Estimates, from a fitted model

Columns: ML-estimated linear thermal expansion coefficient [10⁻⁶/K]; ML-estimated highest zone-center phonon frequency [cm⁻¹]; ML-estimated enthalpy of formation ΔH_f [eV/atom]; ML-estimated thermal conductivity k [W m⁻¹ K⁻¹]; ML-estimated modulus of rigidity [GPa]
Sb<sub>0.8</sub>As<sub>0.2</sub> is 12.8 170 -0.03 6.5 23
NaGd<sub>0.99</sub>W<sub>2</sub>Bi<sub>0.01</sub>O<sub>8</sub> is 11.7 910 -2.7 2.9 39
Cs<sub>2</sub>Sn<sub>2</sub>C<sub>3</sub>O<sub>6</sub>F<sub>3</sub> is 25.6 1600 -1.8 1.2 10
Sr5Tm6WO17 is 9.2 750 -3.5 2.1 69
CdAu<sub>2</sub>S<sub>4</sub> (I4<sub>1</sub>/a) is 11.3 390 -0.22 1.6 19
Gd2W3O12 is 7.0 950 -2.7 2.3 34
Te<sub>2</sub>C<sub>6</sub>O<sub>15</sub> is 23.1 1800 -1.2 2.4 13
ZrSc<sub>2</sub>Se<sub>5</sub>O<sub>17</sub> is 16.3 960 -1.9 1.9 24
Mo<sub>0.9903</sub>Fe<sub>0.0097</sub> is 5.4 260 -0.02 140 120
Al<sub>2</sub>O<sub>6</sub>Te is 5.3 850 -2.5 28 150